# ML estimates for materials that may not exist (not first-principles results)

Pd13Se2 (No. 2), (010) facet / an ML model of the study of adsorption in HSE06+D4 (starting from r²SCAN+rVV10's structures) / adsorption energy of C by HSE06+D4: 1.75 eV
MgCa3GeSi (R-3m), (0001) surface / an ML model of the study of adsorption in HSE06+D4 (starting from r²SCAN's structures) / adsorption energy of O by HSE06+D4: -0.52 eV
Rh3AuAs8 (No. 148), (01-12) facet / ML-RPBE / adsorption energy of OOH by RPBE: 3.58 eV
Zr3Cu4 (No. 65), (201) facet / ML-RPBE / adsorption energy of N by RPBE: -2.32 eV
ZrNbNiP (P21/m), (20-1) surface / ML-r2SCAN meta-GGA / adsorption energy of H by r2SCAN: -1.10 eV
Ta5AsB2 (No. 140), (001) facet / ML-RPBE / adsorption energy of H by RPBE: -1.06 eV
Fe3Rh3Si2 (No. 31), (010) facet / ML-RPBE / adsorption energy of COOH by RPBE: -0.65 eV
Cr2RhC (R-3m), (01-12) surface / ML-r2SCAN meta-GGA / adsorption energy of N by r2SCAN: -1.13 eV
CaPd6Pb (No. 123), (001) facet / ML-RPBE / adsorption energy of H by RPBE: -0.46 eV
ZrMo2B2 (No. 127), (110) facet / ML-r2SCAN meta-GGA / adsorption energy of HCOO by r2SCAN: -3.49 eV
MnCdSi2Ag4Se8 (No. 2), (001) facet / an ML model of the study of adsorption in HSE06 (starting from r²SCAN+rVV10's structures) / adsorption energy of S by HSE06: 0.84 eV
Ca3Ag3In8 (No. 71), (001) facet / ML-RPBE / adsorption energy of H by RPBE: -0.04 eV
Ta3Pt4 (No. 139), (112) facet / ML-r2SCAN meta-GGA / adsorption energy of O by r2SCAN: -2.12 eV
SrPdSi2 (No. 63), (110) facet / an ML model of the study of adsorption in HSE06+D4 (starting from r²SCAN's structures) / adsorption energy of F by HSE06+D4: -2.15 eV
Tm2Ir3In (No. 164), (11-20) facet / ML-RPBE / adsorption energy of H by RPBE: -0.83 eV
Pd4InAl (P4/nmm), (001) surface / an ML model of the study of adsorption in HSE06 (starting from r²SCAN's structures) / adsorption energy of H by HSE06: -0.31 eV
IrSi (No. 198), (110) facet / ML-r2SCAN meta-GGA / adsorption energy of O by r2SCAN: -0.41 eV
Zr5Ca2Te2 (Cmce), (110) surface / ML-RPBE / adsorption energy of H by RPBE: -0.87 eV
WMn2 (P63/mmc), (10-10) surface / ML-RPBE / adsorption energy of H by RPBE: -0.74 eV
Hf5Te4 (No. 87), (110) facet / ML-r2SCAN meta-GGA / adsorption energy of H by r2SCAN: -0.42 eV
MgWN2 (R-3m), (10-11) surface / an ML model of the study of adsorption in HSE06+D4 (starting from r²SCAN's structures) / adsorption energy of Cl by HSE06+D4: -2.52 eV
WGaMg (No. 47), (010) facet / ML-r2SCAN meta-GGA / adsorption energy of H by r2SCAN: -0.48 eV
BaMg4Al (No. 51), (221) facet / an ML model of the study of adsorption in HSE06 (starting from r²SCAN's structures) / adsorption energy of N by HSE06: -1.08 eV
Al9Rh7 (No. 221), (100) facet / ML-r2SCAN meta-GGA / adsorption energy of F by r2SCAN: -1.80 eV
RbBaTi2Nb3O9 (No. 99), (110) facet / ML-r2SCAN meta-GGA / adsorption energy of S by r2SCAN: -2.67 eV
MgCd2P2 (No. 164), (10-11) facet / ML-r2SCAN meta-GGA / adsorption energy of S by r2SCAN: -0.40 eV
Hf7MoN8 (No. 225), (100) facet / ML-r2SCAN meta-GGA / adsorption energy of COOH by r2SCAN: -2.25 eV
In4W5 (I4/mmm), (110) surface / ML-RPBE / adsorption energy of OH by RPBE: -0.42 eV
GeTi2O6 (No. 2), (01-1) facet / ML-BEEF-vdW, on RPBE's structures / adsorption energy of O by BEEF-vdW: 3.34 eV
Pd2MnAs (No. 187), (11-20) facet / ML-RPBE / adsorption energy of OH by RPBE: -0.19 eV
FePt3 (No. 221), (111) facet / ML-RPBE / adsorption energy of H by RPBE: -0.35 eV
Tc13Sb3 (No. 38), (111) facet / ML-r2SCAN meta-GGA / adsorption energy of CO by r2SCAN: -2.23 eV